Estimated by a model fitted to DFT

Formula  Theory  Remark  Work of separation [J/m²]
MgPd (100) [Pm-3m] on a K2PtCl4 (001) [P4/mmm] substrate  ML-predicted r²SCAN+rVV10  this method failed a lab check: work of separation  0.45